Estimates, from a fitted model

ML-estimated E_g [eV]:
Te3Ag2Sn, 0.23
Ba3InSe4F, 2.7
Fm-3m Sm0.98Ce0.02N, 1.3
C0.99N0.01, 4.6
Ca2TlS4, 2.1
Cd0.9Mg0.1Se, 2.0
ScTl0.25Li0.75Te2, 0.9
Cu0.45Ag0.48Tl0.02InTe2, 0.9
CuAuS4, 0.9
Sn2Te6O, 0.50
Cs2SrCl4, 7.5
Ce2MnO6Pd, 1.2
CsNdHgTe3 (No. 63), 1.7
Na0.5K0.5Cl, 8.3
SbTe2, 0.32
MnH2O, 3.8
Cs2PdSe2, 1.6
BaGa1.9Gd0.1O4, 4.8
Rb3Li0.06Na0.94Mo2O8, 4.7
In1.8Ga0.2HgSe4, 1.4
ZnS0.75Te0.25, 2.9
Al0.9In0.1As, 2.2
Gd(AgS)3, 1.8
Fe4O3, 1.5